Calculated results with some random noise added

| crystal | symmetry | system | method | remark | result |
|---|---|---|---|---|---|
| ferroelectric orthorhombic HfO2 | - | Ta_Hf substitutional defect and the Zr_Hf substitutional defect on neighbouring sites | approximate HSE06 | - | binding energy (positive if they attract) (Ta_Hf(0) + Zr_Hf(0) → Ta_Hf–Zr_Hf(0)) 0.17 eV |
| hexagonal La2O3 | - | one Si atom in place of a host La atom with a vacancy left by a missing O atom as its nearest neighbour | approximate HSE06 | - | binding energy associated with Si_La(-1) + v_O(0) → Si_La–v_O(-1) 0.27 eV |
| corundum (Al2O3) | - | 1NN complex of a single N atom replacing O with the Ge_Al substitutional defect | approximate HSE06 | Ge_Al–N_O(+4) may not be converged | defect-pair binding energy for Ge_Al(+1) + N_O(+3) → Ge_Al–N_O(+4) -0.94 eV |
| germanium | - | As on Ge's site next to P on Ge's site | approximate HSE06 | - | fixed-charge binding energy (q = +1) -0.3 eV |
| InGaZnO4 | P2/m | substitutional Sn on the Ga sublattice beside Hf replacing an In atom, an ordered alloy | approximate HSE06 | Hf_In–Sn_Ga(+2) can rearrange into a lower defect | E_B (neutral) -0.13 eV |
| hafnon, HfSiO4 | - | single N atom replacing O adjacent to Al substituting for Si | approximate HSE06 | the host may rearrange around Al_Si–N_O(+2) | location of ε(+2/-1) above the valence band edge 2.24 eV |
| bixbyite Sc2O3 | - | P_int in charge state -1 | approximate r2SCAN | - | migration barrier (in all three dimensions) 1.04 eV |
| wurtzite AlN | - | C on N moving with a neighbouring V_N with charge 0 | approximate r2SCAN | - | long-range migration barrier (within the (0 0 1) plane) 4.74 eV |
| alpha-quartz SiO2 | P3221 | Hf at a site normally held by Si directly beside As substituting for Si | approximate HSE06 | As_Si–Hf_Si(-1) has rearranged away from the named sites; the host may rearrange around As_Si–Hf_Si(-1) | binding energy (positive if they attract) (As_Si(-1) + Hf_Si(0) → As_Si–Hf_Si(-1)) 1.08 eV |
| HfZrO4 | Pc | vacancy on the Hf site paired with an extra, interstitial H atom, an ordered alloy | approximate HSE06 | - | transition level above valence band (-1/-3) 1.88 eV |
| Si-I | - | Ga on Si's site next to Sn on Si's site | approximate HSE06 | - | transition level above valence band (0/-1) -0.19 eV |
| 4H-SiC | - | first-neighbour pair formed by a vacancy on the Si sublattice and a vacancy left by a missing C atom | approximate HSE06 | v_Si can rearrange into a lower defect | binding energy (attraction positive) for v_C(0) + v_Si(-2) → v_C–v_Si(-2) 4.13 eV |